Formula & Symmetry & Theory & Result \\
\hline
Pb$_2$Ta$_9$Sr$_{12}$K$_3$O$_{38}$ & P$\bar{1}$ & ML-r2SCAN & r2SCAN electronic dielectric constant 4.05 \\
ruthenium tetraphosphide & P$\bar{1}$ & ML-HSE06 & clamped-ion dielectric permittivity ε(∞) 13.7 \\
Be$_5$HgI$_{12}$ & P1 & ML-r2SCAN & clamped-ion dielectric permittivity ε(∞) 3.65 \\
Sn$_4$Al$_8$Te$_3$S & Cmcm & ML-r2SCANh & clamped-ion dielectric permittivity ε(∞) 9.7 \\
AuAg$_{16}$B$_{15}$O$_{32}$ & P1 & ML-HSE06 & clamped-ion dielectric permittivity ε(∞) 3.57 \\
Ba2V2TeO10 & Pbca & ML-HSE06 & clamped-ion dielectric permittivity ε(∞) 3.63 \\
Nb$_2$Ca$_6$Sb$_4$O$_{21}$ & P6$_3$ & ML-r2SCAN & r2SCAN electronic dielectric constant 3.84 \\
Sr2CoSbO6 & I4/m & ML-r2SCAN & clamped-ion dielectric permittivity ε(∞) 5.27 \\
tungsten hexafluoride & P$\bar{3}$m1 & ML-r2SCAN and r2SCAN+rVV10 & clamped-ion dielectric permittivity ε(∞) 2.28 \\
CsFrCl$_2$O$_8$ & P6$_3$mc & ML-HSE06 & clamped-ion dielectric permittivity ε(∞) 2.20 \\
Si$_2$C$_2$H$_3$Cl$_5$ & P$\bar{1}$ & ML-r2SCAN & r2SCAN electronic dielectric constant 2.56 \\
ordered Mg$_{0.2}$Cd$_{0.8}$Se & I$\bar{4}$ & ML-r2SCAN & r2SCAN electronic dielectric constant 5.89 \\